Surrogate-model predictions

compound & space group & system & functional & result \\
\hline
cubic yttrium(III) oxide & - & germanium-zinc pair (Ge$_\text{Y}$–Zn$_\text{Y}$) & ML-estimated hybrid DFT (HSE06) & pairing energy for neutral defects (> 0 is attractive) 3.88 eV \\
2H-WSe2 & P63/mmc & Nb on W's site next to Ta on W's site & ML-predicted hybrid DFT (HSE06) & pairing energy for Fermi energy at mid-gap (> 0 is attractive) -0.6 eV \\